Machine-learning estimates, not calculations

formula & space group & case & method & remark & result \\
\hline
HfZrO4 & Pc & Ca_Zr-Mn_Zr complex, an ordered alloy & ML-predicted HSE06 & - & binding energy (positive if they attract) (Fermi level at mid-gap) -0.1 eV \\
bixbyite In2O3 & - & one Co atom in an interstitial position adjacent to substitutional Zr on the In site & surrogate HSE06 & - & binding energy (positive if they attract) (Zr_In(+1) + Co_i(+1) → Zr_In–Co_i(+2)) -0.41 eV \\
alpha-Al2O3 & R-3c & C_O-Li_Al pair & ML-HSE06 & shallow levels aren't counted & +1/0 thermodynamic level (from VBM) 3.27 eV \\
hexagonal La2O3 & P-3m1 & single F atom replacing O with In substituting for La as its nearest neighbour & ML-HSE06 & shallow levels aren't counted & transition level above valence band (+1/-1) 4.49 eV \\
wurtzite BeO & - & Cu interstitial adjacent to the Cl interstitial & surrogate HSE06 & shallow levels aren't counted & +3/+2 charge-state transition energy above the VBM 1.93 eV \\
silicon carbide & F-43m & vanadium–vacancy pair moving on the silicon sublattice, 3C, +1 charge state & ML-r2SCAN meta-GGA & - & migration barrier 5.67 eV \\
zinc-blende GaAs & - & Fe_Ga-Ga_As complex & ML-predicted HSE06 & shallow levels aren't counted & E_C − ε(+1/0) 1.08 eV \\
hexagonal GaN & - & extra Be atom between lattice sites next to Si occupying one N site & surrogate HSE06 & - & binding energy for Si_N(0) + Be_i(+2) → Si_N–Be_i(+2) 0.51 eV \\
2H-MoS2 & - & Mg on the Mo sublattice next to W occupying one Mo site & surrogate HSE06 & - & complex binding energy, Mg_Mo(0) + W_Mo(0) → Mg_Mo–W_Mo(0) 0.03 eV \\
hexagonal BN & - & magnesium atom occupying a boron site beside a carbon atom occupying a nitrogen site & ML-estimated HSE06 & - & binding energy (positive if they attract) (Fermi level at mid-gap) -0.02 eV \\
o-HfO2 & Pca21 & extra Cu atom between lattice sites with Ta at a site normally held by Hf as its nearest neighbour & ML-HSE06 & shallow levels aren't counted & thermodynamic charge transition level (-3/-4) from the valence band 5.41 eV \\
fluorite-type NiSi2 & - & Cd substituting Ni and migrating via a Ni vacancy & ML-predicted r2SCAN & - & energy barrier for diffusion (excluding formation) 3.57 eV \\
bixbyite Sc2O3 & - & interstitial S atom in the -2 charge state & surrogate r2SCAN & - & migration barrier 1.88 eV \\
ZnSe & F-43m & Ag hopping via vacancies, zinc-blende, on Zn's site, paired with a vacancy of Zn, charge -3 & estimated r2SCAN & - & activation energy for migration 1.37 eV \\
fluorite CaF2 & - & Re_Ca-V_Ca pair, q = -2 & ML-predicted r2SCAN & - & long-range migration barrier 2.47 eV \\
sphalerite ZnTe & - & complex of an I_Te substitution and a Be interstitial & ML-HSE06 & shallow levels aren't counted & transition level for +3/+1 relative to the VBM 0.87 eV \\
β-Ga2O3 & C2/m & nearest-neighbour pair of a single C interstitial and Mg on the Ga sublattice & estimated HSE06 & shallow levels aren't counted & +1/0 transition level relative to the CBM (downward) 1.32 eV \\
wurtzite ZnO & - & silicon at a zinc site next to interstitial copper & estimated HSE06 & - & binding energy (positive if they attract) (Si_Zn(+2) + Cu_i(+1) → Si_Zn–Cu_i(+3)) -1.01 eV \\
α-quartz GeO2 & - & nearest-neighbour configuration of Hf substituting for Ge and the Mn interstitial & ML-estimated HSE06 & - & fixed-charge binding energy (q = -1) 0.52 eV \\
cubic Y2O3 & Ia-3 & C_i interstitial beside substitutional C on the O sublattice & estimated HSE06 & - & complex binding energy for total charge +2 4.38 eV \\
low quartz (SiO2) & - & Be on Si's site next to Sr on Si's site & ML-predicted HSE06 & - & complex binding energy for total charge -1 2.88 eV \\
m-ZrO2 & - & single O vacancy adjacent to the Li interstitial & estimated HSE06 & shallow levels aren't counted & +1/0 thermodynamic level (from VBM) 4.57 eV \\
cubic InP & F-43m & Cr_i interstitial beside tin at an indium site & ML-predicted HSE06 & shallow levels aren't counted & ε(+2/+1) above the valence band maximum 0.65 eV \\
rutile SnO2 & P42/mnm & Re occupying one Sn site with Ga on the Sn sublattice as its nearest neighbour & surrogate HSE06 & shallow levels aren't counted & +2/+1 ionization level above the VBM 2.09 eV \\